Approximate values: calculated results with some random noise added.

Property: lowest energy found relative to the nearest pair (charge +1, 4.5 Å apart); system: the B-Si pair ($\mathrm{B_{Ga}}$–$\mathrm{Si_{Ga}}$) in wurtzite GaN; approximate r2SCAN value: about -0.1 eV.
The binding energy (positive if they attract) (between neutral defects) for the Si-Y pair ($\mathrm{Si_{La}}$–$\mathrm{Y_{La}}$) in hexagonal La$_2$O$_3$, according to approximate HSE06, is about 0.18 eV.
Density functional theory with approximate r²SCAN+rVV10 with HSE06 band edges puts the hole barrier from the lower sheet into the upper for the Mo$_x$W$_{1-x}$Se$_2$ (x = 0.5)/WSSe vdW heterojunction (remark: this method failed a lab check: barrier for holes) at about 0.2 eV.
Approximate r²SCAN+rVV10 with HSE06 band edges valence offset (film less substrate) for the Ca$_3$GeO (110) [Imma]/SrGa$_2$Te$_4$ (010) [Cccm] heterojunction: 1.2 eV.
The approximate r2SCAN data give the lowest energy found relative to the nearest pair (charge -1, 4.5 Å apart) for the Al-Mg pair ($\mathrm{Al_{Ga}}$–$\mathrm{Mg_{Ga}}$) in wurtzite GaN as 0.14 eV.
